Estimated by a model fitted to DFT

At the surrogate r2SCAN+rVV10 level, Li (110) bonded to ZrSiO4 (101) (remark: this method failed a lab check: a work of adhesion's change between two substrates) shows a work of separation of 1.94 J/m².